Predictions of a model fitted to DFT for materials that may not exist (not simulated directly).

Formula; Symmetry; Functional; Remark; Result
amorphous Si-Mg-Y-O (cation ratio Si:Mg:Y = 80:16:4); -; ML-r²SCAN+rVV10; a learned potential made the glass; volumetric mass density 2.49 g/cm3
Cr5As3; C2/c, no. 15; ML-r2SCAN; -; estimated bandgap energy 0.00 eV
amorphous SiO2/HfO2 with a mixed-oxide dipole layer (75% Lu, 25% Hg); -; ML-r2SCAN; "a learned potential made the glass; this method failed a lab check; the HfO2 is largely crystalline"; threshold voltage shift -0.539 V
CaYAg10; Fm-3m; ML-r2SCAN; -; plasma frequency ωp 4.94 eV
Li3Mg2PN4; P-3m1; ML-r2SCAN; -; high-frequency dielectric constant ε∞ (r2SCAN) 4.22
amorphous S-As-Sb (15 at.% As and 12 at.% Sb, balance S); -; ML-r²SCAN+rVV10; a learned potential made the glass; ΔEf -0.03 eV per atom
Gd2BiCo; Pm, no. 6; ML-r²SCAN+rVV10; -; elastic shear modulus 32.0 GPa
Tl3CeIn2Te6; C2/m, no. 12; ML-r²SCAN+rVV10; -; estimated bandgap energy 0.00 eV
In0.4375Al0.0625Ga0.5P/GaAs interface on In0.5Ga0.5P(110); -; ML-HSE06+SOC; this method failed a lab check; conduction band step from the first layer to the second layer -0.25 eV
Sr(001) on YF3(010) (β-YF3 structure); -; ML-r²SCAN+rVV10; this method failed a lab check; interface separation energy 0.45 J/m2
cubic CoCr2O4 (110) covered by rhombohedral InF3 (01-12); -; ML-r²SCAN+rVV10 with HSE06 band edges; -; valence band step from the substrate to the film -4.29 eV
2L-Ca3Si2O5(OH)4; -; ML-r²SCAN+rVV10; this method failed a lab check; separation energy per unit area 0.409 J/m2